These calculated values have been blurred a little, so none is exact

1. monoclinic HfO2, Lu_Hf-Nb_Hf complex: approximate HSE06 binding energy of the pair in charge state -2 0.08 eV
2. 4H-silicon carbide (space group No. 186), Al-for-Si substitution next to a vanadium-for-Si substitution: approximate HSE06 binding energy (positive if they attract) (Al_Si(-1) + vanadium_Si(0) → Al_Si–vanadium_Si(-1)) 0.08 eV
3. monoclinic ZrO2 (space group P21/c), Cl at a site normally held by O as a nearest neighbour of a vacancy on the O sublattice: approximate HSE06 binding energy of the complex formed via Cl_O(-1) + v_O(-1) → Cl_O–v_O(-2) 0.24 eV
4. HfZrO4 (space group Pc), Sr-on-Hf substitution and a single N atom replacing O on neighbouring sites, an ordered alloy: approximate HSE06 binding energy of the pair in charge state -1 0.78 eV